# Neural-network predictions for real and hypothetical materials (not calculations)

Crystal  Method  Shortest nearest-neighbour distance across the interface [Å]
Cu3Au-type HfIr3 (100)/Sc2MoS6 (010) [C2/c] junction  ML-r²SCAN+rVV10  2.25
P4/mbm Ta3B2(100) on Fm-3m Au(111)  ML-r²SCAN+rVV10  2.26
monoclinic Bi2In4S9 (101)/α-CaF2 (110) junction, coincidence cell 2  ML-r²SCAN+rVV10  2.38
zinc-blende AgI (100)/ferroelectric orthorhombic HfO2 (100) junction  ML-r²SCAN+rVV10  2.35
cuprite Cu2O (110)/tetragonal BaO2 (001) junction  ML-r²SCAN+rVV10  1.86
monoclinic V2O5 (001)/cubic Ge (111) junction, coincidence cell 3  ML-r²SCAN+rVV10  1.77
trigonal Ho2O2Se (0001)/InScN2 (100) [Pmc21] [wurtzite (11-20)] junction  ML-r²SCAN+rVV10  2.08
cubic KCl (100)/orthorhombic AlInN2 (010) [wurtzite (10-10)] junction  ML-r²SCAN+rVV10  2.68
orthorhombic BeSiN2 (100)/tetragonal ZnGeP2 (110) junction  ML-r²SCAN+rVV10  1.84
cubic GaP (110)/orthorhombic CaSnO3 (010) junction  ML-r²SCAN+rVV10  1.87
hexagonal WS2 (0001)/kesterite-type Cu2ZnSnS4 (100) junction  ML-r²SCAN+rVV10  3.26
SiC (110) [F-43m]/trigonal Ho2O2Se (0001) junction  ML-r²SCAN+rVV10  1.67
palmierite-type Ba3V2O8 (01-12)/orthorhombic AlInN2 (100) [wurtzite (11-20)] junction  ML-r²SCAN+rVV10  1.83
half-Heusler NdPdBi (100)/rhombohedral KTbS2 (10-14) junction  ML-r²SCAN+rVV10  2.56
cubic ZrIr3 (110)/orthorhombic BaCu2S2 (101) junction  ML-r²SCAN+rVV10  2.32
P63/mmc Sr(10-11) on P-6m2 WC(10-10)  ML-r²SCAN+rVV10  2.56
body-centered cubic Na (110)/trigonal ZrSe2 (0001) junction  ML-r²SCAN+rVV10  2.83
cubic ThN (110)/tetragonal TiAl (101) junction  ML-r²SCAN+rVV10  2.08
orthorhombic Cu3Sn (001)/cubic TiPtGe (110) junction  ML-r²SCAN+rVV10  2.49
cubic HoTl (110)/rhombohedral NaInSe2 (10-11) junction  ML-r²SCAN+rVV10  2.74
full-Heusler Co2FeAl (111)/cubic Rb2PtCl6 (111) junction  ML-r²SCAN+rVV10  2.27
orthorhombic TiSi (210)/hexagonal WB2 (10-12) junction  ML-r²SCAN+rVV10  2.05
cubic NdB6 (111)/hexagonal close-packed Lu (10-11) junction  ML-r²SCAN+rVV10  2.43
hexagonal LiO (10-10)/tetragonal CuGaS2 (101) junction  ML-r²SCAN+rVV10  1.94
hexagonal Ru (0001)/tetragonal Cu2CdGeSe4 (001) junction  ML-r²SCAN+rVV10  2.44
hexagonal PbI2 (0001) [4H polytype]/rhombohedral RbHoS2 (0001) junction  ML-r²SCAN+rVV10  3.76
cubic KMgF3 (100)/tetragonal Ga2Te5 (121) junction  ML-r²SCAN+rVV10  2.75
monoclinic Pt3Si (110)/low-temperature CrI3 (0001) junction  ML-r²SCAN+rVV10  2.81
monoclinic Pt6Si5 (001)/tetragonal CuAu (110) junction  ML-r²SCAN+rVV10  2.35
trigonal ZrTe2 (0001)/cubic PbS (100) junction  ML-r²SCAN+rVV10  3.57
Fm-3m BaS(100) on C2/m NbAs2(001)  ML-r²SCAN+rVV10  2.56
cubic CdSe (110)/cubic SrTiO3 (100) junction  ML-r²SCAN+rVV10  2.34